Machine-learning estimates, not calculations

| crystal | theory | remark | work of interfacial separation [J m-2] |
|---|---|---|---|
| TbHg(100)/Nb3B4(001) interface | estimated r2SCAN+rVV10 | - | 3.45 |
| FeAl3Si2(100)/CoGa3(001) interface | estimated r2SCAN+rVV10 | - | 2.73 |
| Fd-3m YRh2(100) on Cmce Bi2TeO6(010) | estimated r2SCAN+rVV10 | this method failed a lab check: work of separation | 2.87 |
| niobium gallium carbide (0001)/lithium cobalt oxide (0001) interface | estimated r2SCAN+rVV10 | this method failed a lab check: work of separation | 0.81 |